These calculated values have been blurred a little, so none is exact

crystal	symmetry	case	theory	remark	result
hexagonal boron nitride	-	Ga diffusing interstitially, +1 charge state	approximate r²SCAN	-	E_mig within the (0 0 1) plane 0.25 eV
ZnSe (zinc selenide)	-	Vac_{Zn}-mediated Si_{Zn} diffusion, neutral	approximate HSE06	-	ΔEm for 3D migration 2.23 eV
β-silicon nitride	P63/m	O on the N site paired with O on the N site	approximate HSE06	the host may rearrange around O_N–O_N(-2); the host may rearrange around O_N(-1)	pairing energy (positive = bound) for O_{N}′ + O_{N}′ → (O_{N}–O_{N})′′ 0.73 eV
monoclinic hafnia	-	In diffusing interstitially, +1 charge state	approximate HSE06	-	E_mig within the (1 0 0) plane 2.05 eV
C (carbon)	Fd-3m	substitutional B dopant paired with a substitutional Mg dopant	approximate HSE06	-	pairing energy (positive = bound) for neutral pair from neutral constituents 2.93 eV
ZnO (zinc oxide)	-	Zn vacancy defect paired with a Zn vacancy defect	approximate HSE06	the host may rearrange around v_Zn–v_Zn(-1)	charge-state transition level (3-/-) referenced to the VBM 1.58 eV
beta-gallium(III) oxide	C2/m	Ge on the Ga site paired with Zr on the Ga site	approximate HSE06	-	pairing energy (positive = bound) for Ge_{Ga}^• + Zr_{Ga}^• → (Ge_{Ga}–Zr_{Ga})^•• -0.32 eV
Ge	Fd-3m	H migration by the interstitial mechanism, diamond-cubic, charge +1	approximate r²SCAN	-	ΔEm for 3D migration 0.8 eV
wurtzite GaN	P63mc	Li on Ga's site next to Sc on Ga's site	approximate HSE06	-	pairing energy (positive = bound) for neutral pair from neutral constituents 0.2 eV
alpha-Al2O3	R-3c	C on O's site next to Zn on Al's site	approximate HSE06	-	pairing energy (positive = bound) for C_{O}^••• + Zn_{Al}′ → (C_{O}–Zn_{Al})^•• 1.86 eV
HfZrO4	Pc	La on Hf's site next to Y on Hf's site, an ordered alloy	approximate HSE06	-	charge-state transition level (2-/0) referenced to the VBM 1.39 eV
α-quartz silica	-	Au diffusing interstitially, +1 charge state	approximate r²SCAN	-	energy barrier for migration along [0 0 1] 0.49 eV
wurtzite AlN	P63mc	Sc on Al's site next to a vacancy of Al	approximate HSE06	Sc_Al–v_Al can rearrange into a lower defect; v_Al can rearrange into a lower defect	pairing energy (positive = bound) for Sc_{Al}^× + Vac_{Al}^× → (Sc_{Al}–Vac_{Al})^× 0.37 eV
β-silicon carbide	-	B on the C site paired with O on the C site	approximate HSE06	-	pairing energy (positive = bound) for B_{C}′ + O_{C}^•• → (B_{C}–O_{C})^• 1.03 eV
zircon (ZrSiO4)	-	Si vacancy defect paired with a H interstitial defect	approximate HSE06	v_Si can rearrange into a lower defect	pairing energy (positive = bound) for Fermi energy at mid-gap 3.55 eV
molybdenite (molybdenum disulphide)	P63/mmc	Mo vacancy defect	approximate HSE06	v_Mo(-3) may not be converged	charge-state transition level (3-/2-) referenced to the VBM 1.38 eV
bixbyite indium(III) oxide	Ia-3	Zn on the In site paired with Zn on the In site	approximate HSE06	-	pairing energy (positive = bound) for Fermi energy at the conduction band edge -0.46 eV
GaSb (gallium antimonide)	-	Co diffusing interstitially, +1 charge state, unpaired electrons: 2	approximate r²SCAN	The search reached its limit of time before it had tried every likely hop, so a lower path is likelier than usual	ΔEm for 3D migration 0.55 eV
rock-salt titanium carbide	-	Vac_{Ti}-mediated Nb_{Ti} diffusion	approximate r²SCAN	The search reached its limit of time before it had tried every likely hop, so a lower path is likelier than usual; The C atoms round a vacancy of Ti can bond to each other in many ways, of which a search meets only some	ΔEm for 3D migration 6.92 eV
rhombohedral LAO	-	Ga diffusing interstitially, +3 charge state	approximate r²SCAN	-	energy barrier for migration along [1 2 -1] 0.31 eV
wurtzite beryllium oxide	-	H diffusing interstitially, +1 charge state	approximate r²SCAN	-	E_mig within the (0 0 1) plane 0.89 eV
ZnTe	F-43m	Ti migration by the vacancy mechanism, zinc-blende, on Zn's site, paired with a vacancy of Zn, charge 0	approximate r²SCAN	-	ΔEm for 3D migration 1.27 eV
diamond cubic Si	Fd-3m	Sn on Si's site next to interstitial Cl	approximate HSE06	Sn_Si–Cl_i(+1) is lower with its parts further apart	pairing energy (positive = bound) for Fermi energy at the valence band edge -0.03 eV
GaAs (gallium arsenide)	-	Ga-on-As antisite paired with N on the As site	approximate HSE06	-	charge-state transition level (0/+) referenced to the VBM 0.06 eV